# Neural-network predictions for known or invented materials (not calculations)

With ML-r2SCAN, we obtain for amorphous Al43Zr38Hf19 oxynitride with 50% N (remark: a learned potential made the glass) a static dielectric constant ε_0 of 20.0. With ML-r2SCAN, we obtain for glassy Zr11.5Al9.1Ti8Hf6.3O65.2 (remark: a learned potential made the glass) a static dielectric constant ε_0 of 19.6. With ML-r2SCAN, we obtain for amorphous Mg56B44 oxide (remark: a learned potential made the glass) a static dielectric constant ε_0 of 7.43. Calculations on glassy Nb18.1Pb16.4P1.1O64.4 with ML-r2SCAN (remark: a learned potential made the glass) yield a static dielectric constant ε_0 of 23.5.